Neural-network predictions (not first-principles results):

formula  space group  case  method  remark  result
CCa2O4  I41/a  nitrogen substitutional on oxygen  ML-r2SCAN with HSE06 band edges  further charges may be stable  transition level ε(-/0) measured from the VBM 2.8 eV
amorphous Sc18.5Zr14Ta7.6O29.9N29.9  -  -  ML-r2SCAN+rVV10  a learned potential made the glass  volumetric mass density 5.7 g/cm^3